Neural-network predictions for real and hypothetical materials

(011)-oriented CsBeVS₃ surface [Cmcm, orthorhombic] by ML-DFT-r2SCAN → ionization energy 3.96 eV
(120)-oriented GeRuSe surface [Pmn2₁, orthorhombic] by ML-r2SCAN+rVV10 → ionization energy 4.91 eV